The hydrogen interstitial in In3BiS4 (No. 9) was studied in ML-r2SCAN+rVV10 with HSE06 band edges (remark: further charges may be stable), where its transition level ε(0/+1) measured from the VBM equals 1.18 eV. glassy Ge31Sb26Te43 was studied in ML-hybrid DFT (HSE06) (remark: a learned potential made the glass), where its predicted electronic gap not counting tail states equals 1.18 eV. Within ML-r2SCAN with HSE06 band edges, Cl on O's site in LaLuO3 (Pnma) (in the growth that favours it most) (remark: further charges may be stable) is found to have a defect formation enthalpy with the Fermi energy at midgap of 1.11 eV. Within ML-r2SCAN+rVV10, TiAl(101) on Al-ended V2AlC(0001) (211 MAX structure) (remark: this method failed a lab check) is found to have a work of interfacial separation per unit area of 3.23 J/m². Within ML-DFT (r2SCAN), a Ga4PdRa(001) slab (No. 63) is found to have an E_vac − EF of 2.80 eV. BaAu2P4(001) (Fddd) grown on SrIn2P2(0001) (P6_3/mmc) was studied in ML-r2SCAN+rVV10 with HSE06 band edges, where its valence-band edge of BaAu2P4 above that of SrIn2P2 equals -0.38 eV. Within ML-DFT (r2SCAN), Sn16Ag8Cu7AlLa8 (No. 119) is found to have a bulk elastic modulus of 77 GPa. amorphous Si77Al19Zr4 oxide was studied in ML-DFT (r2SCAN) (remark: a learned potential made the glass), where its ε(0) equals 4.53. A neutral S vacancy in La2ZnRhS6 (P21/c) (S-rich) was studied in ML-DFT (r2SCAN), where its energy of formation equals 0.71 eV. an In8Ag7LiTe16(100) slab (No. 82) was studied in ML-DFT (r2SCAN), where its E_surf equals 0.36 J/m². V_{Sn} migration in Ti3Sn2O8 (No. 12) (ion charge: 2, path: the easiest) was studied in ML-r2SCAN+rVV10 on a learned potential's paths, where its barrier height for migration equals 0.94 eV. Within ML-DFT (r2SCAN), TiRb4O4 (No. 2) is found to have a shear elastic modulus of 11.5 GPa. the Ta2Ni/GaSb(110) interface was studied in ML-r2SCAN with HSE06 band edges (remark: this method failed a lab check), where its Schottky barrier Φn equals 0.32 eV. AlSn5 (No. 12) was studied in ML-DFT (r2SCAN), where its predicted band gap Eg equals 0.00 eV. Cd(10-10)/BiOCl monolayer was studied in ML-r2SCAN+rVV10, where its ideal work of separation (unrelaxed) equals 0.27 J/m². Within an ML model of a dielectric-dependent hybrid+SOC, the BaTiO3/PbHfO3 heterojunction on a (001) KTa0.75Nb0.25O3 substrate (remark: this method failed a lab check) is found to have a conduction-band edge of PbHfO3 above that of BaTiO3 of 0.36 eV.